# Properties predicted by machine learning

Calculations on the Mg interstitial (Mg_i) in Zn2VN3 in Cmc2_1, #36 (in the growth that favours it most) with ML-r²SCAN with HSE06 band edges (remark: further charges may be stable) yield a formation energy (E_F = E_g/2) of 1.67 eV.

With ML-r²SCAN+rVV10, we obtain for K2Hf2S5 (31-2) in C2/c, #15 an E_surf of 0.48 J/m^2.

With ML-HSEsol, we obtain for Sr3Y4Mg9Sb12 in Cm (remark: without LO-TO splitting) a top zone-centre optical mode of 297 cm⁻¹.

Calculations on the neutral Ir vacancy (VIr) in SrHfTaIr2 in I-4m2, #119 (Ir-rich) with ML-r²SCAN yield a formation energy E_f of 3.74 eV.